Crystal & Functional & Conduction band lineup (film measured from the substrate) [eV] \\
\hline
RbBr(100) on BaMoO$_{4}$(001) & ML-r2SCAN+rVV10 with HSE06 band edges & 0.83 \\
BaSb$_{2}$O$_{6}$(11$\bar{2}$0) on NaF(100) & ML-r2SCAN+rVV10 with HSE06 band edges & -2.63 \\
SrMg$_{2}$N$_{2}$(10$\bar{1}$1) on V$_{2}$O$_{5}$(001) & ML-r2SCAN+rVV10 with HSE06 band edges & 1.94 \\
Pnma InSbS3(001) on Fm-3m ZrO2(111) & ML-r2SCAN+rVV10 with HSE06 band edges & -1.61 \\
Y$_{2}$O$_{3}$(110) on cubic ZnS(110) & ML-r2SCAN+rVV10 with HSE06 band edges & 0.48 \\
Cu$_{3}$NbS$_{4}$(110) on cubic GeTe(110), coincidence cell 2 & ML-r2SCAN+rVV10 with HSE06 band edges & 1.12 \\
hexagonal BN(0001) on AgI(110) & ML-r2SCAN+rVV10 with HSE06 band edges & 2.53 \\
InGaP$_{2}$(001) [zincblende (100)] on Na$_{2}$Te(110) & ML-r2SCAN+rVV10 with HSE06 band edges & -0.07 \\
AlGa$_{3}$N$_{4}$(010) [wurtzite (11-20)] on La$_{2}$O$_{2}$Te(103) & ML-r2SCAN+rVV10 with HSE06 band edges & -0.18 \\
P(010) on monoclinic Ga$_{2}$O$_{3}$(100) & ML-r2SCAN+rVV10 with HSE06 band edges & -0.48 \\
BiSe$_{2}$(100) on CaCrO$_{4}$(101) & ML-r2SCAN+rVV10 with HSE06 band edges & -0.15 \\
P21/c ZnAs2(100) on C2/c Nb2O5(100) & ML-r2SCAN+rVV10 with HSE06 band edges & 0.52 \\